Estimated by a model fitted to DFT

## NbIr3(100)/CaCd2Sb2(0001) interface
estimated r2SCAN+rVV10 results
remark: this method failed a lab check: work of separation
W_sep: 2.72 J/m²

## P63/mmc MoSe2(0001) on R-3c CaCO3(0001)
estimated r2SCAN+rVV10 results
W_sep: 0.26 J/m²

## Nb(111)/SrF2(111) interface
estimated r2SCAN+rVV10 results
remark: this method failed a lab check: work of separation
W_sep: 0.87 J/m²

## Hf2Ge(112)/BaSiO3(001) interface
estimated r2SCAN+rVV10 results
remark: this method failed a lab check: work of separation
W_sep: 1.7 J/m²

## IrO2(101)/FeNi3(100) interface
estimated r2SCAN+rVV10 results
W_sep: 3.93 J/m²

## SrCl2(110)/AlPO4(10-10) interface
estimated r2SCAN+rVV10 results
W_sep: 0.79 J/m²

## SnO2(110)/Ca3SnO(110) interface
estimated r2SCAN+rVV10 results
W_sep: 2.04 J/m²

## tetragonal HfO2(101)/HgCdO2(100) interface
estimated r2SCAN+rVV10 results
W_sep: 1.69 J/m²

## Rh(100)/MgIn2S4(100) interface
estimated r2SCAN+rVV10 results
remark: this method failed a lab check: work of separation
W_sep: 2.44 J/m²

## Rh2P(111)/Pt(110) interface
estimated r2SCAN+rVV10 results
W_sep: 3.33 J/m²

## Bi2Ir2O7(100)/tetragonal MoO2(001) interface
estimated r2SCAN+rVV10 results
W_sep: 2.18 J/m²

## Ho(0001)/Nb3Te(111) interface
estimated r2SCAN+rVV10 results
W_sep: 3.15 J/m²

## Al(001) coating on orthorhombic perovskite-structured LaScO3(010)
estimated r2SCAN+rVV10 results
remark: this method failed a lab check: a work of adhesion's change between two substrates
W_sep: 1.65 J/m²

## Li(110) coating on Ta-ended ε-Fe2N-structured Ta2N(0001)
estimated r2SCAN+rVV10 results
remark: this method has passed no lab check, and failed one on pairs that react
W_sep: 2.26 J/m²

## Zn(0001) coating on bismite-structured Bi2O3(−101)
estimated r2SCAN+rVV10 results
remark: this method failed a lab check: a work of adhesion's change between two substrates
W_sep: 0.66 J/m²

## Pt2Si(101)/Ti3Ge(110) interface
estimated r2SCAN+rVV10 results
W_sep: 3.42 J/m²

## Cu2GeTe3(101)/TiTe2(0001) interface
estimated r2SCAN+rVV10 results
W_sep: 0.4 J/m²

## TaTe2(20-1)/NiTe2(0001) interface
estimated r2SCAN+rVV10 results
W_sep: 0.45 J/m²

## P-3m1 PtTe2(0001) on R-3m UO2F2(0001)
estimated r2SCAN+rVV10 results
remark: this method failed a lab check: work of separation
W_sep: 0.29 J/m²

## P4/mmm TiAl(001) on P63/mmc SrCuAs(0001)
estimated r2SCAN+rVV10 results
remark: this method failed a lab check: work of separation
W_sep: 0.96 J/m²

## W(110) on B-ended TaB2(0001) (aluminium diboride structure)
estimated r2SCAN+rVV10 results
remark: this method has passed no lab check, and failed one on pairs that react
W_sep: 4.97 J/m²

## Mg(0001)/IrGe4(0001) interface
estimated r2SCAN+rVV10 results
W_sep: 2.05 J/m²

## AgLaOS(102)/InGaAs2(100) [zincblende (110)] interface
estimated r2SCAN+rVV10 results
W_sep: 0.78 J/m²

## TeO2(110)/CuAlS2(110) interface
estimated r2SCAN+rVV10 results
W_sep: 0.72 J/m²

## Bi(0001) coating on ζ-Fe2N-structured V2C(111)
estimated r2SCAN+rVV10 results
remark: this method has passed no lab check, and failed one on pairs that react
W_sep: 1.68 J/m²

## NbAs(001)/Sb(01-15) interface
estimated r2SCAN+rVV10 results
W_sep: 2.98 J/m²

## TmTl(111)/VN(100) interface
estimated r2SCAN+rVV10 results
W_sep: 1.85 J/m²

## Ta(100)/AuSn(10-10) interface
estimated r2SCAN+rVV10 results
W_sep: 3.2 J/m²

## TiB2(10-12)/PbS(100) interface
estimated r2SCAN+rVV10 results
remark: this method failed a lab check: work of separation
W_sep: 2.52 J/m²

## Cr(110) coating on V-ended 211 MAX-structured V2AlC(0001)
estimated r2SCAN+rVV10 results
remark: this method has passed no lab check, and failed one on pairs that react
W_sep: 5.16 J/m²

## Pm-3m YAg(110) on Fddd TiGe2(010)
estimated r2SCAN+rVV10 results
W_sep: 2.13 J/m²

## P4/mmm CoPt(001) on Pm-3m VTc(100)
estimated r2SCAN+rVV10 results
W_sep: 5.23 J/m²